# ML estimates for materials that may not exist (not simulated directly)

With ML-DFT (r2SCAN), we obtain for trigonal Al₅La₃O₁₄Sn [P3, no. 143] an estimated band-gap energy of 4.73 eV. With ML-DFT (LDA), we obtain for rhombohedral B₂Mg₂O₄Sn₇ [R3̄, no. 148] an estimated band-gap energy of 0.00 eV. With ML-DFT (r2SCAN), we obtain for Li2GdIO6 [R-3] an estimated band-gap energy of 3.50 eV. Calculations on MgInGaO4 [I-4] with ML-DFT (r2SCAN) yield an estimated band-gap energy of 2.65 eV. Calculations on cubic CeN₄W₃ [Pm3̄m, no. 221] with ML-DFT (r2SCAN) yield an estimated band-gap energy of 0.00 eV. With ML-r2SCAN+U, we obtain for AlGaW2O8 [P63/mcm] an estimated band-gap energy of 2.69 eV. With ML-DFT (r2SCAN), we obtain for Ta2V3Fe3PdPt15 [P63/mmc] an estimated band-gap energy of 0.00 eV. Calculations on orthorhombic Ag₂GeP [Cmcm, no. 63] with ML-DFT (r2SCAN) yield an estimated band-gap energy of 0.00 eV. With ML-r2SCAN+rVV10, we obtain for orthorhombic BrC₁₃F₁₇O₃ [Pnnm, no. 58] an estimated band-gap energy of 3.87 eV. With ML-DFT (r2SCAN), we obtain for orthorhombic CsP₂S₆Tl [Pmmn, no. 59] an estimated band-gap energy of 2.52 eV. With ML-r2SCAN+rVV10, we obtain for monoclinic bismuth selenite [P2₁/c, no. 14] an estimated band-gap energy of 3.95 eV. Calculations on tetragonal ordered Rb₂Te₀.₈S₀.₂ [I4/m, no. 87] with ML-TASK yield an estimated band-gap energy of 3.58 eV. With ML-DFT (r2SCAN), we obtain for triclinic Ba₂CaO₁₂Sr₃Ti₃ [P1̄, no. 2] an estimated band-gap energy of 2.55 eV. Calculations on tetragonal Ag₅Ca₂In₄Zn₁₈ [I4mm, no. 107] with ML-DFT (r2SCAN) yield an estimated band-gap energy of 0.00 eV. Calculations on hexagonal Ba₅O₁₅W₄ [P6₃/mmc, no. 194] with ML-r2SCAN+rVV10 yield an estimated band-gap energy of 0.00 eV. Calculations on triclinic B₂TlZnZr₆ [P1̄, no. 2] with ML-DFT (r2SCAN) yield an estimated band-gap energy of 0.00 eV.